Surrogate-model predictions

At the surrogate HSE06 level, Na on Al's site next to Sc on Al's site in wurtzite AlN (P63mc) shows a binding energy with pair and constituents neutral of 0.14 eV.
At the ML-estimated HSE06 level, Na occupying one Sn site as a nearest neighbour of one Mn atom in an interstitial position in alpha-SnO (P4/nmm) shows a binding energy, neutral complex from neutral partners of 1.32 eV.
According to ML-HSE06, a pair made of phosphorus at the germanium position and an interstitial vanadium atom in alpha-quartz germanium dioxide (#152) has a binding energy (P_Ge⁺ + vanadium_i⁻ -> (P_Ge-vanadium_i)⁰, energy released on pairing) of 1.79 eV.
At the surrogate HSE06 level, substitutional magnesium on the gallium sublattice paired with molybdenum substituting for gallium in zinc-blende GaAs shows a binding energy (attraction positive) for Mg_Ga(-1) + Mo_Ga(+2) → Mg_Ga–Mo_Ga(+1) of 0.54 eV.
At the ML-estimated HSE06 level, Be substituting for Si paired with La replacing a C atom in 4H-SiC (remark: shallow levels aren't counted) shows a transition level below conduction band (+3/+2) of 2.88 eV.
According to ML-predicted HSE06, an empty O lattice site and the F_i defect on neighbouring sites in β-Ga2O3 (C2/m) has an association energy for v_O(+2) + F_i(-1) → v_O–F_i(+1) of 2.14 eV.
At the surrogate HSE06 level, an In atom occupying a Zr site beside substitutional Al on the Zr sublattice in monoclinic ZrO2 (remark: shallow levels aren't counted) shows a transition level for +1/0 relative to the VBM of 0.47 eV.
According to ML-HSE06, F at an interstitial site in the first coordination shell of substitutional Lu on the Al site in zinc-blende AlAs (remark: shallow levels aren't counted) has a transition level above valence band (+1/-1) of 0.54 eV.
According to surrogate HSE06, the 1NN complex of one F atom in place of a host N atom with one Cu atom in place of a host B atom in cubic BN has a pair binding energy at total charge -1 of 3.56 eV.
According to surrogate HSE06, the Fe_Al-Si_Al pair in α-Al2O3 has a binding energy (attraction positive) for Fe_Al(-1) + Si_Al(-1) → Fe_Al–Si_Al(-2) of 0.58 eV.
At the ML-predicted HSE06 level, the As_In-P_In complex in cubic InP (F-43m) (remark: shallow levels aren't counted) shows a +1/0 level, VBM-referenced of 1.1 eV.
At the ML-estimated r2SCAN level, vanadium hopping between interstitial positions in bixbyite yttrium sesquioxide (+5 charge state) shows a migration barrier of 1.87 eV.